Formula, Theory, Remark, Density [g/cm3]
amorphous P39S61, ML-r2SCAN+rVV10, a learned potential made the glass, 2.34